Output of a DFT surrogate for materials that may not exist (not simulated directly)

We ran ML-r2SCAN meta-GGA on orthorhombic Sr3Nb4ZnSbAs4 in Ama2 and found that its θD is 304 K. When orthorhombic Au3Bi in Pmmn is calculated with ML-r2SCAN meta-GGA, the θD is 118 K. When tetragonal MoIr3 in P4/mmm is calculated with ML-r2SCAN meta-GGA, the θD is 462 K. We ran ML-r2SCAN meta-GGA on hexagonal FeAg2Zn2 in P6_3mc and found that its θD is 253 K. We ran ML-r2SCAN meta-GGA on triclinic Zr3Rh7P4 in P-1 and found that its θD is 426 K. We ran ML-r2SCAN meta-GGA on tetragonal Mg5CoAl4 in P4/mmm and found that its θD is 444 K. We ran ML-r2SCAN meta-GGA on Ca3RhAg2In3 in P-62m and found that its θD is 213 K. When hexagonal Zr5InBi3 in P6_3/mcm is calculated with ML-r2SCAN meta-GGA, the θD is 281 K. When Ti5Al2H in I4/mmm is calculated with ML-r2SCAN meta-GGA, the θD is 518 K. We ran ML-r2SCAN+rVV10 on Ag2Sb3As3Se8 in P4/mmm and found that its θD is 226 K. When BaSnPtAg in R3m is calculated with ML-r2SCAN meta-GGA, the θD is 178 K. When tetragonal Hf2NbAg in P4/mmm is calculated with ML-r2SCAN meta-GGA, the θD is 228 K. When hexagonal La3Ir3PdRh2 in P6_3/mmc is calculated with ML-r2SCAN meta-GGA, the θD is 239 K. We ran ML-r2SCAN meta-GGA on tetragonal Ti5MoBi2 in I4/mmm and found that its θD is 323 K. When cubic SbRhV in P2_13 is calculated with ML-r2SCAN meta-GGA, the θD is 313 K. We ran ML-r2SCAN meta-GGA on rhombohedral Sc4Pt2Zn in R-3m and found that its θD is 264 K. We ran ML-r2SCAN+U+rVV10 on orthorhombic Cs2SrBr4 in P222_1 and found that its θD is 130 K. When orthorhombic Mg2Pd2Ni in Immm is calculated with ML-r2SCAN meta-GGA, the θD is 317 K. When monoclinic Sc2Nb4Ni2RhS12 in C2/m is calculated with ML-r2SCAN meta-GGA, the θD is 398 K. When SmCuGe in P63/mmc is calculated with ML-r2SCAN meta-GGA, the θD is 324 K. We ran ML-r2SCAN meta-GGA on monoclinic K3NpO4(O2) in P2_1/c and found that its θD is 269 K. We ran ML-r2SCAN+rVV10 on rhombohedral V3Cu3Sb2P4 in R-3m and found that its θD is 376 K. When orthorhombic Ba2Ta2MnCoO10 in Ama2 is calculated with ML-r2SCAN meta-GGA, the θD is 432 K. When Ni2Al3Zn2 in P-1 is calculated with ML-r2SCAN meta-GGA, the θD is 457 K.